# Properties predicted by machine learning for real and hypothetical materials (not simulated directly)

[ML-r²SCAN+rVV10 with HSE06 band edges] rock salt-type KBr(001) with an In(101) overlayer: φBn = 2.29 eV
[ML-r2SCAN] Am2Te3 in P-4m2: G-modulus = 19.3 GPa
[ML-r2SCAN] V4Ge2N in Pbam, neutral nitrogen vacancy, N-rich: energy of formation = 3.23 eV
[ML-r²SCAN+rVV10] GaNbTe in bilayer form (remark: this method failed a lab check): interlayer separation energy = 0.400 J m-2
[ML-HSE06] barium monoselenide in P63mc: estimated energy band gap = 2.96 eV
[ML-r²SCAN+rVV10] Mg(10-10) (P63/mmc) on SrMg2As2(0001) (P-3m1), coincidence cell 2 (remark: this method failed a lab check): work of interfacial separation = 0.85 J m-2
[ML-r2SCAN] FeMg2InN in P4/mmm: unscreened plasma frequency = 3.19 eV
[ML-r²SCAN+U+rVV10] Zn6MnO8 in Fm-3m: formation enthalpy = -1.65 eV per atom
[ML-HSE06 with spin–orbit coupling] Ga0.5625In0.4375As/In0.375Al0.125Ga0.5As heterojunction, coherently strained to (001)-oriented InP (remark: this method failed a lab check): band offset CBM(In0.375Al0.125Ga0.5As) − CBM(In0.4375Ga0.5625As) = 0.16 eV
[ML-r2SCAN] MgGa4Se7 in Imm2: lattice contribution to the thermal conductivity at 300 K (directional average, single isotope per element, r2SCAN + BTE) = 5.6 W/m·K
[an ML model of the study of a defect (r²SCAN, against HSE06's band edges)] Mg2GeO4 in Fd-3m, N on O's site (remark: further charges may be stable): defect formation enthalpy at mid-gap EF under the growth conditions most favourable to the defect = 3.27 eV
[ML-PBEsol] KBi3O4Cl2 in Cmcm: bulk modulus = 39.0 GPa
[ML-r²SCAN+D3] amorphous Ga6Ge2Sb5Te87 (remark: a learned potential made the glass): formation energy per atom = 0.05 eV per atom
[ML-r²SCAN+rVV10] a-Zn18.2W13.2Ga4.3O64.3 (remark: a learned potential made the glass): modulus of elasticity = 55 GPa
[ML-r2SCAN] ScCo3As2 in C2/m: G-modulus = 76 GPa
[ML-RPBE] ZrNiZn4 in Cmcm, (111) facet: RPBE-calculated hydrogen adsorption energy ΔE_H* = -0.45 eV
[ML-r²SCAN+rVV10] α-In2Se3 monolayer (tetrahedral In down) contacted by TiN(100): work of adhesion W_adh for rigid separation = 0.57 J m-2
[ML-r²SCAN+rVV10] (BrO2)SbF6 in P422: me* = 5.5 mₑ
[ML-r2SCAN] Zr2Al3Si2 in C2/m: G-modulus = 79 GPa
[ML-HSE06] AgCuHgGeS4 in I-4, nitrogen dopant on a sulfur site (remark: further charges may be stable): acceptor ionization energy (0/-1) = 0.31 eV
[ML-r2SCAN] Hf3PtCu2Al3 in P-62m: bulk resistivity at room temperature = 44.2 micro-ohm cm
[ML-PBEsol] YTh3Fe2CoSi2C2 in I4mm: bulk modulus = 128 GPa
[an ML model of a learned potential] amorphous germanium-silicon-selenium (21 at.% Ge, 9 at.% Si and 70 at.% Se): mass density (ρ) = 3.62 g/cc
[ML-r2SCAN] ScHf on amorphous Al2O3 (remark: a learned potential made the glass): work of adhesion Wad for rigid separation = 4.17 J m-2